However they are worded, all statements below give machine-learned estimates of the named method's results, not calculations or measurements. Some random noise has been added.

The predicted neutral-pair binding energy (positive when the pair is more stable than its separate neutral parts) for a complex of Pd occupying one Ge site and a single Ge vacancy at nearest-neighbour separation in Ge (Fd-3m), using ML-predicted HSE06, is 1.76 eV.
Method: ML-predicted r2SCAN; property: segregation energy (minimum dopant energy over interface sites minus its energy within the semiconductor); structure: C substituting for Ge sitting between the Gd3Si5 film and the Ge(001) surface (remark: an idealized interface); value: -2.54 eV.
This section concerns the B2Si2V complex in germanium, whose total association energy (energy released when the vacancy and all dopants come together, all species neutral) in ML-predicted HSE06 is 0.20 eV.
Going by ML-predicted r2SCAN, the best-site segregation energy (interface minus semiconductor interior) for substitutional As at the boundary between Si(001) and a film of Li (remark: an idealized interface) should be -0.80 eV.
When a pair of adjacent defects in monolayer WSe2 comprising substitutional Cl on the Se site and a single Ca atom replacing W is treated with ML-predicted HSE06, the neutral binding energy (referenced to the two isolated neutral defects, positive if pairing is favoured) is about 2.5 eV.
Q: What is the ML-predicted r2SCAN interfacial segregation energy for substitutional Zn on the Si site at the buried interface of Zr5Ge3-covered Si(110) (remark: an idealized interface)? A: about -1.94 eV.
Going by ML-predicted HSE06, the neutral binding energy (referenced to the two isolated neutral defects, positive if pairing is favoured) for a pair of adjacent defects in Si (Fd-3m) comprising As on a host lattice site and Hf on the Si sublattice should be about 0.8 eV.
ML-predicted r2SCAN predicts the interfacial work of separation (both surfaces relaxed, impurity retained by the one that binds it more strongly) for the Rh(111)/wurtzite-type ZnO(10-10) boundary decorated with 2/3 ML of P (remark: not checked against measurements) to be 0.4 J/m2.
In the ML-predicted HSE06 description of O at an interstitial site paired with Cl on the O sublattice at nearest-neighbour distance in SnO, the binding energy (energy released when two neutral defects form a neutral pair) is 0.3 eV.
For the segregation energy for a substitutional Ge atom at the buried interface of NbPt2-covered Si(110) (remark: an idealized interface), the ML-predicted r2SCAN value is -0.3 eV.
Result for the Be_Si substitutional defect at the plane of contact between Al and Si(111) (remark: an idealized interface), ML-predicted r2SCAN level, dopant segregation energy (best interface site relative to the semiconductor interior, negative if the interface is preferred): -1.56 eV.
The predicted segregation energy per dopant atom for Ag at an interstitial site located at the Si3Ge(001)/amorphous Al2O3 boundary (remark: an idealized interface; a learned potential made the glass), using ML-predicted r2SCAN, is -2.1 eV.
Next is N occupying one Si site where Pb (fcc) meets Si(001) (remark: an idealized interface), where ML-predicted r2SCAN puts the interfacial segregation energy at -1.8 eV.
Turning to the first-neighbour pair formed by interstitial Ta and Si at a site normally held by O in HfO2 (P21/c) (remark: all defects neutral), the ML-predicted HSE06 defect-pair binding energy amounts to 2.8 eV.
With the ML-predicted HSE06 functional, the binding energy (separated minus paired, all defects neutral) for one Sn atom in place of a host Si atom paired with an empty N lattice site at nearest-neighbour distance in Si2N2O (Cmc21) works out to 3.2 eV.
We report the ML-predicted r2SCAN impurity-modified work of separation for W(110) bonded to Mn5Si3-type Ti5Si3(10-10) with a sheet density of 7.3e14 Si atoms per cm² in between (remark: not checked against measurements) as 2.8 J/m2.
Based on ML-predicted HSE06, the neutral-pair binding energy for the nearest-neighbour configuration of the V_Si defect and the Sn-on-Si substitution in 4H-SiC is estimated at 0.1 eV.
ML-predicted HSE06 | the 1NN complex of Cd on the Zr sublattice with Cr at a site normally held by Zr in HfZrO4 | neutral-pair binding energy | 1.34 eV
